ML estimates for real and hypothetical materials (not calculations).

According to ML-r²SCAN, ZnGeB<sub>6</sub>W (space group C2, #5) has a shear modulus of 149 GPa. At the ML-r2SCAN+rVV10 with HSE06 band edges level, Fm-3m MgO (100) contacted by Fd-3m NdMg<sub>2</sub> (110) (remark: this method failed a lab check; 4f levels left out) shows an electron barrier of 2.20 eV. At the ML-r2SCAN+rVV10 level, Fm-3m TiN (100)/P4/mmm CoPt (101) (remark: this method failed a lab check) shows a work of separation of 2.35 J/m². According to ML-r2SCAN+rVV10 with HSE06 band edges, P4mm BaTiO<sub>3</sub> (100) deposited on F-43m BAs (110) has a valence offset (film less substrate) of -2.09 eV. According to ML-r²SCAN, Ba<sub>2</sub>Sc<sub>3</sub>Ag (space group Imm2, #44) has a shear modulus of 11.2 GPa. According to ML-r2SCAN+rVV10 with HSE06 band edges, the LiGaO<sub>2</sub> (100)–Ag (001) interface has an electron barrier of 2.03 eV. At the ML-r²SCAN level, amorphous Fe88B9Si3 (remark: a learned potential made the glass) shows a formation energy of 0.07 eV/atom. At the ML-r²SCAN level, TiTaVO6 (space group P42nm) (temperature: 300) shows a mean lattice thermal conductivity with one isotope of each element at 300 K by the Boltzmann equation in r2SCAN of 6.1 W/(m K). According to ML-r²SCAN, an YSi<sub>3</sub>(021) slab (space group Cmcm, #63) has a surface energy of 1.04 J/m². According to ML-HSE06, Fr<sub>2</sub>LiPS<sub>4</sub> (space group Fddd, #70) has a predicted band gap of 3.77 eV. At the ML-r2SCAN+rVV10 with HSE06 band edges level, the ZrSe<sub>2</sub> monolayer/Bi (0001) interface (remark: this method failed a lab check) shows an electron barrier of 0.20 eV. At the ML-HSE06 level, Zn<sub>4</sub>Ga<sub>3</sub>Rh<sub>5</sub>O<sub>16</sub> (space group R32, #155) shows a predicted band gap of 3.11 eV. According to ML-r2SCAN on a learned potential's paths, Y interstitial migration in Y<sub>3</sub>SnGe<sub>6</sub>Os<sub>12</sub>Pt<sub>4</sub> (space group Amm2, #38) (path: the easiest) has a migration barrier of 1.61 eV. According to ML-r²SCAN, a LiU<sub>2</sub>Ca<sub>3</sub>(100) slab (space group P2, #3) has a surface energy of 0.61 J/m². According to ML-HSE06 with spin-orbit coupling, K<sub>2</sub>Li<sub>2</sub>ZrSe<sub>4</sub> (space group P3<sub>2</sub>21, #154) has a predicted band gap of 2.54 eV. According to ML-GGA-PBEsol, MgRh<sub>2</sub>P (space group Pnma, #62) has a resistivity at 300 K of 45.2 μΩ cm. According to an ML model of the study of adsorption in HSE06+D4 (starting from r2SCAN's structures), a MgSnP<sub>2</sub>(110) slab (space group I-42d, #122) has an adsorption energy of O by HSE06+D4 of 0.04 eV. According to ML-HSE06, a LaOF(11-20) slab (space group R-3m, #166) (from the bulk band edges) has an ionization potential of 6.14 eV. At the ML-r2SCAN+rVV10 level, Si<sub>0.87</sub>B<sub>0.08</sub>Al<sub>0.05</sub>O<sub>0.947</sub>N<sub>0.658</sub> glass (remark: a learned potential made the glass) shows a density of 2.59 g/cm³. At the ML-r²SCAN level, TiAuSi<sub>2</sub> (space group Cmcm, #63) shows a resistivity at 300 K of 33.2 μΩ cm. At the ML-r²SCAN level, Hf<sub>0.64</sub>Ba<sub>0.27</sub>Si<sub>0.09</sub>O<sub>1.436</sub>N<sub>0.196</sub> glass (remark: a learned potential made the glass) shows a static dielectric constant of 16.0. At the ML-r²SCAN level, a MoN(001) slab (space group Pnma, #62) shows a work function of 4.33 eV. According to ML-r2SCAN with HSE06 band edges, Ca on Sr's site in SrCaTiO4 (space group P4/nmm) (in the growth that favours it most) (remark: further charges may be stable) has a formation energy with Fermi level in mid gap of 0.09 eV. According to ML-r²SCAN, Ca<sub>2</sub>FeNi<sub>2</sub>AgIr<sub>3</sub> (space group R3m, #160) has a bulk modulus of 136 GPa.